Sr3SiO(100) [Pnma]/BiVO4(010) [Pbcn] stack; ML-r2SCAN+rVV10 with HSE06 band edges; hole barrier from the film into the substrate: 3.29 eV
HfSe3(001) [P2_1/m]/Sc2S3(001) [Fddd] stack; ML-r2SCAN+rVV10 with HSE06 band edges; hole barrier from the film into the substrate: -0.19 eV
Cu2ZnGeTe4(001) [I-4]/GaN(10-10) [P6_3mc] stack; ML-r2SCAN+rVV10 with HSE06 band edges; hole barrier from the film into the substrate: 1.70 eV
SnSe(010) [Cmcm]/Dy2O3(110) [Ia-3] stack; ML-r2SCAN+rVV10 with HSE06 band edges (remark: 4f levels left out); hole barrier from the film into the substrate: 3.14 eV
NbRuSb(110) [F-43m]/Sr2Ge(011) [Pnma] stack; ML-r2SCAN+rVV10 with HSE06 band edges; hole barrier from the film into the substrate: -0.13 eV
Ag2BaS2(0001) [P-3m1]/ZnTiO3(0001) [R-3] stack; ML-r2SCAN+rVV10 with HSE06 band edges; hole barrier from the film into the substrate: 1.35 eV
NdS2(010) [P2_1/c]/Rb2HgO2(001) [I4/mmm] stack; ML-r2SCAN+rVV10 with HSE06 band edges (remark: 4f levels left out); hole barrier from the film into the substrate: -0.36 eV
LaAlO3(10-14) [R-3c]/CaF2(110) [Fm-3m] stack; ML-r2SCAN+rVV10 with HSE06 band edges; hole barrier from the film into the substrate: 3.05 eV
Fm-3m NaI(100) on Fm-3m TmN(100); ML-r2SCAN+rVV10 with HSE06 band edges (remark: 4f levels left out); hole barrier from the film into the substrate: -2.24 eV
HfO2(10-1) [P2_1/c]/ZnSnAs2(110) [I-42d] stack; ML-r2SCAN+rVV10 with HSE06 band edges; hole barrier from the film into the substrate: -3.10 eV
Cs2PtCl6(111) [Fm-3m]/Ca2Si(100) [Pnma] stack; ML-r2SCAN+rVV10 with HSE06 band edges; hole barrier from the film into the substrate: -2.32 eV
Ba2OTe(001) [P4/nmm]/TiO2(112) [I4_1/amd] stack; ML-r2SCAN+rVV10 with HSE06 band edges; hole barrier from the film into the substrate: 3.24 eV
LaAlO3(10-14) [R-3c]/GaAs(110) [F-43m] stack; ML-r2SCAN+rVV10 with HSE06 band edges; hole barrier from the film into the substrate: -3.95 eV
SrCaGe(100) [Pnma]/MgH2(100) [P4_2/mnm] stack, fit 3; ML-r2SCAN+rVV10 with HSE06 band edges; hole barrier from the film into the substrate: 3.77 eV
CdZnTe2(100) [P-4m2] [zincblende (110)]/SrN6(011) [Fddd] stack; ML-r2SCAN+rVV10 with HSE06 band edges; hole barrier from the film into the substrate: 2.17 eV
P63mc AlN(11-20) on F-43m SiC(110); ML-r2SCAN+rVV10 with HSE06 band edges; hole barrier from the film into the substrate: -1.66 eV
BaSe3(001) [P-42_1m]/SiC(100) [F-43m] stack; ML-r2SCAN+rVV10 with HSE06 band edges; hole barrier from the film into the substrate: 0.90 eV
LaOS(110) [Cmce]/NbRuSb(110) [F-43m] stack; ML-r2SCAN+rVV10 with HSE06 band edges; hole barrier from the film into the substrate: -0.51 eV
YCuS2(100) [Pnma]/Bi2Te3(0001) [R-3m] stack; ML-r2SCAN+rVV10 with HSE06 band edges; hole barrier from the film into the substrate: -0.59 eV
ZnSe(110) [F-43m]/BAs(111)A [F-43m] stack, fit 3; ML-r2SCAN+rVV10 with HSE06 band edges; hole barrier from the film into the substrate: -1.15 eV
AgLaOS(001) [P4/nmm]/TlCl(100) [Pm-3m] stack; ML-r2SCAN+rVV10 with HSE06 band edges; hole barrier from the film into the substrate: 0.82 eV
CaTe(100) [Fm-3m]/TeO2(110) [P4_12_12] stack; ML-r2SCAN+rVV10 with HSE06 band edges; hole barrier from the film into the substrate: 2.29 eV
F-43m InSb(110) on P21/c As2S3(010); ML-r2SCAN+rVV10 with HSE06 band edges; hole barrier from the film into the substrate: 1.66 eV
ZrO2(001) [P4_2/nmc]/GaSe(0001) [P-6m2] stack; ML-r2SCAN+rVV10 with HSE06 band edges; hole barrier from the film into the substrate: -3.30 eV